Estimates, from a fitted model

For each compound: ML-estimated thermal conductivity [W/(m K)]; ML-estimated Debye characteristic temperature [K]; ML-estimated volume per atom V₀ [Å³]; ML-estimated ΔH_f [eV per atom]
PHO2 is 4.03, 280, 12.7, -1.64
CdH$_{4}$Br$_{2}$O$_{2}$ is 1.25, 200, 15.1, -1.04
nickel chromium selenide NiCr$_{2}$Se$_{4}$ is 1.79, 260, 18.1, -0.62
Sr3Sn2Te6 is 0.65, 160, 35, -1.13
CNiS3 is 4.72, 310, 16.6, -0.22
Sn0.7275Pt0.2425Te2 is 0.88, 170, 30, -0.22
Sr$_{0.78}$Si$_{0.22}$CoBi is 1.39, 200, 24, -0.39
Cd$_{2}$Ge$_{0.39}$C$_{0.61}$ is 4.07, 240, 18.9, 0.33
Dy2Ru2O7 is 3.86, 470, 11.9, -2.50
Pt4SeO3 is 10.0, 230, 14.1, -0.37
calcium niobium hydride Ca$_{3}$NbH$_{11}$ is 5.8, 510, 10.1, -0.43
YAsSe is 2.19, 310, 22, -1.58
Bi$_{2}$AsS$_{2}$ is 0.81, 190, 25, -0.26
praseodymium iron sulfide Pr$_{2}$FeS$_{4}$ is 1.35, 300, 22, -1.84
cesium aluminum sulfide CsAlS$_{2}$ is 1.49, 190, 30, -1.60
CsFe$_{2}$Te$_{0.02}$S$_{2.98}$ is 2.15, 210, 25, -0.91
magnesium tin silicide Mg$_{8}$Sn$_{3}$Si is 3.84, 390, 25, -0.26
Cd0.96Mg0.04Se is 4.41, 180, 28, -0.75
InSiBi$_{3}$ is 6.5, 110, 30, -0.05
molybdenum nitride Mo$_{3}$N$_{4}$ is 18.9, 630, 10.2, -0.44
Zn$_{0.6}$Ba$_{0.4}$SiAs$_{2}$ is 2.69, 290, 23, -0.45
Ag$_{9}$SbTe$_{6}$ is 0.207, 140, 25, -0.14
silver arsenide AgAs$_{3}$ is 1.25, 230, 22, 0.03
zinc iron telluride Zn$_{0.993}$Fe$_{0.007}$Te is 10.7, 220, 28, -0.59
Mg$_{3}$H$_{4}$Cl$_{6}$O$_{18}$ is 1.92, 340, 12.7, -0.74
K3NaI4 is 1.26, 130, 42, -1.65
copper antimonide Cu$_{5}$Sb$_{2}$ is 46.4, 280, 15.4, -0.04
Rb4I6Sn is 0.368, 110, 46, -1.35
Ti3Fe8Pt3N5 is 6.6, 390, 11.1, -0.60
beryllium aluminum chromium oxide BeAl$_{1.99}$Cr$_{0.01}$O$_{4}$ (space group Pnma) is 30.3, 1100, 8.1, -3.43
HWSCl5 is 1.38, 140, 24, -0.75
hafnium iridium antimonide HfIrSb is 7.5, 270, 20, -1.02